Rough figures, taken from calculations and perturbed at random.

Property: max. ETS over solute jumps; system: diffusion of the Cu_Ag-Va_Ag complex in fcc silver; approximate r2SCAN meta-GGA value: about 0.92 eV.
We report the approximate r2SCAN meta-GGA max. ETS over solute jumps for diffusion of the Al_Ga-Va_Ga complex in wurtzite gallium nitride (-3 charge state) as about 2.1 eV.
The max. ETS over solute jumps for diffusion of the As_Si-Va_Si complex in 3C-silicon carbide (neutral, unpaired electrons: 1), according to approximate r2SCAN meta-GGA, is 4.07 eV.
Applied to diffusion of the Sn_Si-Va_Si complex in 3C-silicon carbide (+1 charge state, unpaired electrons: 1), approximate HSE06 hybrid DFT gives the max. ETS over solute jumps as 7.3 eV.
If approximate HSE06 hybrid DFT is used for diffusion of the C_O-Va_O complex in bixbyite yttrium oxide (neutral), the resulting max. ETS over solute jumps is about 2.50 eV.
Method: approximate r2SCAN meta-GGA; property: max. ETS over solute jumps; structure: diffusion of the Ag_Ni-Va_Ni complex in orthorhombic nickel monosilicide; value: 0.7 eV.
